Values estimated by a neural network for possibly hypothetical materials.

ML-r²SCAN run on tetragonal Rh5ScTi4 (P4/mmm, tetragonal) finished: CIE L* = 71
ML-r²SCAN run on orthorhombic Ac2Ir3Sn5 (Cmmm, orthorhombic) finished: CIE L* = 72
ML-r²SCAN run on HfFeCu2 (P1) finished: CIE L* = 78
ML-r²SCAN run on tetragonal CaMnSc (P4/nmm, tetragonal) finished: CIE L* = 77
ML-r²SCAN run on Sr2CuZn3 (Fmmm) finished: CIE L* = 87
ML-r²SCAN run on monoclinic Cu2MnSr2 (C2/c, monoclinic) finished: CIE L* = 80
ML-r²SCAN run on hexagonal AgHfSr (P-62m, hexagonal) finished: CIE L* = 79
ML-r2SCAN+rVV10 run on rhombohedral Mo3NbSe8 (R-3m, rhombohedral) finished: CIE L* = 68
ML-r²SCAN run on tetragonal Ge3Mg4SnSr2 (P-4m2, tetragonal) finished: CIE L* = 71
ML-r²SCAN run on rhombohedral AuPd2RhSc4 (R-3m, rhombohedral) finished: CIE L* = 72
ML-r²SCAN run on tetragonal Bi2TeY3 (I4/mmm, tetragonal) finished: CIE L* = 67
ML-r²SCAN run on monoclinic In2N6ScZr3 (C2/m, monoclinic) finished: CIE L* = 59